crystal, space group, functional, Abbe's number
Rb2AgSbCl6, Fm-3m, ML-r2SCAN+rVV10 shifted to the HSE06 gap, 8.7
C3H4CuN3S, P21/c, ML-r2SCAN+rVV10 shifted to the HSE06 gap, 19.7
Pr4H6N6O5, P21, ML-r2SCAN+rVV10 shifted to the HSE06 gap, 26.8
CsTmZrSe4, P-1, ML-r2SCAN+rVV10 shifted to the HSE06 gap, 7.1
SrPd3P16F48, F-43m, ML-r2SCAN+rVV10 shifted to the HSE06 gap, 8.8
Ag3GaSiO5, P63/mmc, ML-r2SCAN shifted to the HSE06 gap + spin-orbit coupling, 15.5
CsSr4Br5Cl4, P4/ncc, ML-r2SCAN+rVV10 shifted to the HSE06 gap, 40.9
AsMoF6, R-3, ML-r2SCAN+U shifted to the HSE06 gap, 25.3
MgAl6Nb6O18, R-3, ML-r2SCAN shifted to the HSE06 gap, 7.2
LaNdO3, R3c, ML-r2SCAN shifted to the HSE06 gap + spin-orbit coupling, 35.4
Sb6H4B2O4, Pbca, ML-r2SCAN+rVV10 shifted to the HSE06 gap, 6.5
Hg5N3Cl2O10, P1, ML-r2SCAN shifted to the HSE06 gap, 11.8
C14H18BiO12S2, P-1, ML-r2SCAN+rVV10 shifted to the HSE06 gap, 21.3
Cs6CaCl8, R-3, ML-r2SCAN+rVV10 shifted to the HSE06 gap, 47.3
Al4Ti3SiO14, R-3m, ML-r2SCAN shifted to the HSE06 gap, 26.5
Ge15Cs12O4, P21, ML-r2SCAN+rVV10 shifted to the HSE06 gap, 5.27